# A fitted model's guesses (not simulated directly)

| Crystal | Theory | Remark | Electron barrier [eV] |
|---|---|---|---|
| TiH2(101)/SrBi2Ta2O9(100) Schottky contact | ML-r2SCAN+rVV10 with HSE06 band edges | this method failed a lab check | 0.65 |
| YP(100)/MgMoO4(110) Schottky contact | ML-r2SCAN+rVV10 with HSE06 band edges | this method failed a lab check | 0.89 |
| Pm-3m Ba3SnO(100) on Pnma SrCaSi(100) | ML-r2SCAN+rVV10 with HSE06 band edges | this method failed a lab check | 0.38 |
| P63/mmc Hf2S(0001) on Fm-3m PbSe(100) | ML-r2SCAN+rVV10 with HSE06 band edges | this method failed a lab check | -0.01 |